Ga2S5 [I4/m] / ML-HSE06, on the structure from r2SCANh / ion-clamped dielectric constant from the HSE06 hybrid functional 6.52
Pr₃Si₂S₈Cl [C2/c] / ML-DFT-HSE06 / optical permittivity ε_opt 5.35
MoP₄O₁₂ [P1̄] / ML-DFT-HSE06 / optical permittivity ε_opt 2.77
NiNCl2 [C2/m] / ML-r2SCAN+U+rVV10 and HSE06 / optical permittivity ε_opt 3.05
perovskite lanthanum rhodate / ML-DFT-r2SCAN / optical permittivity ε_opt 9.1
Mg₂CaAs₂ [P3̄m1] / ML-DFT-HSE06 / optical permittivity ε_opt 7.66
LiAg2VS4 [Pmn21] / ML-DFT-r2SCAN / r2SCAN high-frequency relative permittivity 7.69
NaSr2AsI2 [P-3] / ML-DFT-r2SCAN / r2SCAN high-frequency relative permittivity 4.53